Compound & Symmetry & Method & Remark & Result \\
\hline
Rb$_2$HfCl$_6$ & P-3m1, No. 164 & ML-HSE06 & - & high-frequency relative permittivity 2.85 \\
amorphous As$_{38}$Sb$_{62}$ & - & an ML model of a learned potential & - & density 5.69 g/cm3 \\
amorphous SiO2/HfO2 with an oxide layer of 75% Ca and 25% Lu & - & ML-r2SCAN & a learned potential made the glass; this method failed a lab check; the HfO2 is largely crystalline & ΔVt -0.737 V \\
Al$_x$Ga$_{1-x}$Sb (x = 0.125)/ZnTe heterojunction (substrate: GaAs(110)) & - & ML-HSE06 + SOC & this method failed a lab check & barrier height for holes going from the first layer to the second layer 0.83 eV \\